A fitted model's guesses for known or invented materials.

With ML-r2SCAN+rVV10 with HSE06 band edges, we obtain for LiBr(110) on NaScO2(0001) a valence band offset (LiBr relative to NaScO2) of -2.1 eV.

With ML-r2SCAN+rVV10 with HSE06 band edges, we obtain for As2Te3(100) on Al5C3N(0001) a valence band offset (As2Te3 relative to Al5C3N) of 0.1 eV.

With ML-r2SCAN+rVV10 with HSE06 band edges, we obtain for ZnSb(001) on CuGaSe2(110) a valence band offset (ZnSb relative to CuGaSe2) of 0.6 eV.

Calculations on CaCrO4(100) on YTaO4(11-1) with ML-r2SCAN+rVV10 with HSE06 band edges yield a valence band offset (CaCrO4 relative to YTaO4) of -0.7 eV.

Calculations on AgBr(100) on tetragonal BaTiO3(210) with ML-r2SCAN+rVV10 with HSE06 band edges yield a valence band offset (AgBr relative to BaTiO3) of 1.0 eV.

Calculations on Rb2O(111) on KO(111) with ML-r2SCAN+rVV10 with HSE06 band edges yield a valence band offset (Rb2O relative to KO) of 0.6 eV.

With ML-r2SCAN+rVV10 with HSE06 band edges, we obtain for Mg4Nb2O9(0001) on Ba3P2O8(01-15) a valence band offset (Mg4Nb2O9 relative to Ba3P2O8) of 0.3 eV.

With ML-r2SCAN+rVV10 with HSE06 band edges, we obtain for YOF(0001) on RuGe(100) a valence band offset (YOF relative to RuGe) of -3.2 eV.

With ML-r2SCAN+rVV10 with HSE06 band edges, we obtain for SrNb2O6(101) on hexagonal BN(0001) a valence band offset (SrNb2O6 relative to BN) of -1.5 eV.

With ML-r2SCAN+rVV10 with HSE06 band edges, we obtain for SrN2O6(110) on CrN(100) a valence band offset (SrN2O6 relative to CrN) of -4.2 eV.

With ML-r2SCAN+rVV10 with HSE06 band edges, we obtain for BiF3(100) on InSe(0001) (P6_3/mmc) a valence band offset (BiF3 relative to InSe) of -3.3 eV.

With ML-r2SCAN+rVV10 with HSE06 band edges, we obtain for PbF2(110) on CdGeAs2(110) a valence band offset (PbF2 relative to CdGeAs2) of -3.2 eV.

Calculations on NdPdBi(110) on tetragonal HfO2(100) with ML-r2SCAN+rVV10 with HSE06 band edges (remark: 4f levels left out) yield a valence band offset (NdPdBi relative to HfO2) of 4.4 eV.

Calculations on TaBO4(100) on rhombohedral BaTiO3(11-20) with ML-r2SCAN+rVV10 with HSE06 band edges yield a valence band offset (TaBO4 relative to BaTiO3) of 0.2 eV.

With ML-r2SCAN+rVV10 with HSE06 band edges, we obtain for RbCl(100) on ErNiSb(110) (remark: 4f levels left out) a valence band offset (RbCl relative to ErNiSb) of -5.5 eV.

With ML-r2SCAN+rVV10 with HSE06 band edges, we obtain for rhombohedral BaTiO3(11-20) on LiC(101), lattice match 2 a valence band offset (BaTiO3 relative to LiC) of -0.4 eV.

With ML-r2SCAN+rVV10 with HSE06 band edges, we obtain for SrZnF4(001) on Ba2In2O5(100) a valence band offset (SrZnF4 relative to Ba2In2O5) of -4.3 eV.

With ML-r2SCAN+rVV10 with HSE06 band edges, we obtain for Fe2O3(0001) on GaAs(111)A, lattice match 2 a valence band offset (Fe2O3 relative to GaAs) of -2.2 eV.

With ML-r2SCAN+rVV10 with HSE06 band edges, we obtain for R-3c Cr2O3(01-12) on I4/mmm Bi2O2Se(103) a valence band offset (Cr2O3 relative to Bi2O2Se) of -1.2 eV.

With ML-r2SCAN+rVV10 with HSE06 band edges, we obtain for Mg2Ge(110) on InGaO3(10-12) a valence band offset (Mg2Ge relative to InGaO3) of 3.7 eV.

Calculations on cubic ZrO2(110) on Sb2Se3(100) with ML-r2SCAN+rVV10 with HSE06 band edges yield a valence band offset (ZrO2 relative to Sb2Se3) of -1.8 eV.

Calculations on P-4m2 Ga2AsP(100) [zincblende (110)] on Fm-3m SnTe(100) with ML-r2SCAN+rVV10 with HSE06 band edges yield a valence band offset (Ga2AsP relative to SnTe) of -0.8 eV.

Calculations on Ba2SnO4(001) on Cu3TaTe4(100) with ML-r2SCAN+rVV10 with HSE06 band edges yield a valence band offset (Ba2SnO4 relative to Cu3TaTe4) of -1.1 eV.

With ML-r2SCAN+rVV10 with HSE06 band edges, we obtain for BiOBr(001) on Ba3V2O8(01-12) a valence band offset (BiOBr relative to Ba3V2O8) of -0.7 eV.

Calculations on Ia-3 Gd2O3(110) on Pnma SrZnO2(001) with ML-r2SCAN+rVV10 with HSE06 band edges (remark: 4f levels left out) yield a valence band offset (Gd2O3 relative to SrZnO2) of -0.4 eV.

Calculations on HfS2(0001) on cubic GaN(111)A with ML-r2SCAN+rVV10 with HSE06 band edges yield a valence band offset (HfS2 relative to GaN) of 1.6 eV.

Calculations on rhombohedral Ga2O3(01-12) on Sr2B2O5(001) with ML-r2SCAN+rVV10 with HSE06 band edges yield a valence band offset (Ga2O3 relative to Sr2B2O5) of 0.0 eV.

With ML-r2SCAN+rVV10 with HSE06 band edges, we obtain for SrF2(111) on RuAs2(010) a valence band offset (SrF2 relative to RuAs2) of -4.4 eV.

With ML-r2SCAN+rVV10 with HSE06 band edges, we obtain for P4/mmm K2PdCl4(001) on R-3m Sb2Te3(0001) a valence band offset (K2PdCl4 relative to Sb2Te3) of -1.0 eV.

With ML-r2SCAN+rVV10 with HSE06 band edges, we obtain for YTaO4(010) on ZnSe(110) a valence band offset (YTaO4 relative to ZnSe) of -2.9 eV.

With ML-r2SCAN+rVV10 with HSE06 band edges, we obtain for perovskite CaSnO3(001) on BaMg2Sb2(0001) a valence band offset (CaSnO3 relative to BaMg2Sb2) of -3.4 eV.

Calculations on Cmce KO(110) on P-4m2 AlInAs2(100) [zincblende (110)] with ML-r2SCAN+rVV10 with HSE06 band edges yield a valence band offset (KO relative to AlInAs2) of -1.0 eV.